Estimates for ideal, clean interfaces

P212121 GeF2(011) deposited on F-43m InSb(110) by estimated r2SCAN+rVV10 → work of separation per unit area 0.2 J m⁻²